Surrogate-model predictions

cubic Li2AgSb(100)/cubic SiC2N4(100) interface
functional: ML-r2SCAN+rVV10
interfacial work of separation: 1.61 J/m2

cubic TiRe(110)/tetragonal Nb3B2(100) interface
functional: ML-r2SCAN+rVV10
interfacial work of separation: 5.18 J/m2

cubic CuAu3(100)/tetragonal Nb5Te4(110) interface
functional: ML-r2SCAN+rVV10
interfacial work of separation: 1.49 J/m2

tetragonal Pd4S(001)/orthorhombic ScAlN2(110) [wurtzite (10-10)] interface
functional: ML-r2SCAN+rVV10
remark: this method failed a lab check: work of separation
interfacial work of separation: 2.31 J/m2